ML estimates:

Dy2O3 (Ia-3) | ML-r²SCAN | B0 156 GPa
Be2ZnN2 (I4/mmm), N self-interstitial (N_i) | ML-r²SCAN with HSE06 band edges (remark: further charges may be stable) | charge-state transition level (0/+) referenced to the VBM 0.7 eV
a-InO0.913N0.391 | ML-r²SCAN (remark: a learned potential made the glass) | static relative permittivity 19
CaZnSi2O6 (C2/c), Ho on Ca's site, in the growth that favours it most | ML-r²SCAN with HSE06 band edges (remark: further charges may be stable) | formation energy with the Fermi level at midgap 0.0 eV
VMnZn3N4 (C2), (100) face | ML-LDA | E_vac − EF 4.5 eV
Pt11Ga3Nb36Mn (P4/mmm) | ML-r²SCAN | plasma frequency 2.6 eV
MoC (10-10)/Ag3PS4 (010) interface, coincidence cell 2 | ML-r²SCAN+rVV10 with HSE06 band edges (remark: this method failed a lab check) | φBn 1.2 eV
a-As28Se38Te34 | ML-r²SCAN (remark: a learned potential made the glass) | static relative permittivity 19
ZnMg2As2 (I41/acd), Mg-on-As antisite defect (Mg_As) | ML-r²SCAN+rVV10 with HSE06 band edges (remark: further charges may be stable) | charge-state transition level (0/+) referenced to the VBM 0.9 eV
Yb6Lu2Bi5Ru (Cmmm) | ML-r²SCAN | formation energy from the elements -0.9 eV atom⁻¹
C13H15ClO (P-1) | ML-r²SCAN+rVV10 | hole effective mass 10 m_0
CaSnO3/NaSbO3 interface on LaAlO3(001) | an ML model of a dielectric-dependent hybrid + SOC (remark: this method failed a lab check) | valence band discontinuity ΔEv (positive if higher in CaSnO3) 0.4 eV